tetragonal Y7InV8O32 [I-4] by ML-r2SCAN, without spin-orbit coupling, averaged at 300 K, over all directions → direction-averaged hole mass 6.9 m_0
Ge27Se45Sn28 glass by ML-r2SCAN+rVV10 (remark: a learned potential made the glass) → density (d) 5.26 g cm⁻³
B0.46Al0.37W0.17OxNy glass (N/(N+O) = 0.38) by ML-r2SCAN+rVV10 (remark: a learned potential made the glass) → energy of formation ΔE_f -2.01 eV per atom
β-In0.25Ga1.75O3/β-Al0.75Ga1.25O3 on β-Al1.25Ga0.75O3(−201) by an ML model of a dielectric-dependent hybrid + spin-orbit coupling (remark: this method failed a lab check) → barrier height for holes going from β-In0.25Ga1.75O3 to β-Al0.75Ga1.25O3 0.32 eV
Ta2Ni [I4/mcm] by ML-r²SCAN → electron-phonon resistivity at 300 K 43.4 uOhm cm
P63/mmc MnTe(10-10) on P63mc ZnS(0001)B [4H polytype] by ML-r2SCAN+rVV10 with HSE06 band edges → barrier height for holes going from MnTe to ZnS 1.91 eV
IrMo/a-HfO2 by ML-r²SCAN (remark: a learned potential made the glass; this method failed a lab check) → effective gate work function φ_m,eff 4.20 eV
ZnSiO3 [R3c], Br on O's site by ML-HSE06 (remark: further charges may be stable) → (0/+) level relative to the valence band maximum 5.23 eV